Surrogate-model predictions

Crystal  Theory  Remark  Ideal work of separation [J/m2]
gallium germanium telluride (0001) (R-3m) covered by titanium nitride (100) (Fm-3m)  ML-r2SCAN+rVV10  this method failed a lab check: work of separation  0.51